{"compound": "Hf4Ir7Ge6", "space_group": "Im-3m", "method": "ML-r²SCAN", "estimated E_gap [eV]": 0.00}
{"compound": "CsKAg2GeTe4", "space_group": "C2/m", "system": "neutral Ag vacancy, Ag-rich", "method": "ML-r²SCAN+rVV10", "E_f [eV]": 0.44}